Values estimated by a neural network (not first-principles results):

Compound & Symmetry & Theory & Valence-band hole effective mass [m0] \\
\hline
(H3O)C2O2Cl3·5H2O & P-1, #2 & ML-r²SCAN+rVV10 & 14.3 \\